Machine-learning estimates, not calculations

estimated HSE06 predicts that the nearest-neighbour configuration of W substituting for Hf and Y at a site normally held by Hf in polar orthorhombic HfO2 (remark: shallow levels aren't counted) has a transition level above valence band (-5/-7) of 5.89 eV.